# ML estimates for real and hypothetical materials (not first-principles results)

ML-r2SCAN+rVV10 with HSE06 band edges run on P4/mcc TaTe4(110) on F-43m CdSe(100) (remark: this method failed a lab check) finished: electron barrier height = 0.24 eV
ML-r2SCAN+rVV10 with HSE06 band edges run on PtSn(10-11) (P6_3/mmc) on top of InSb(110) (F-43m) (remark: this method failed a lab check) finished: electron barrier height = -0.15 eV
ML-r2SCAN+rVV10 with HSE06 band edges run on P63/mmc V2AlC(0001) on Fm-3m Li3Sb(100) (remark: this method failed a lab check) finished: electron barrier height = 0.12 eV
ML-r2SCAN+rVV10 with HSE06 band edges run on Pm-3m YMg(100) on P-4m2 AlInAs2(100) [zincblende (110)] (remark: this method failed a lab check) finished: electron barrier height = 0.56 eV